1. BaAs2MoO6 in P-62m, (0001) surface: ML-DFT-r2SCAN ionisation energy 3.39 eV
2. a-Se-Ge-As (24 at.% Ge and 13 at.% As, balance Se): ML-r2SCAN+rVV10 (remark: a learned potential made the glass) energy of formation -0.15 eV/atom
3. Bi1 Ca2 In1 O6 in P21/c, No. 14, for T = 300 K: ML-DFT-r2SCAN κL (isotopically pure) 3.23 W m-1 K-1
4. YbPrB24C4 in Imm2, (101) surface: ML-DFT-r2SCAN specific surface energy 2.43 J/m2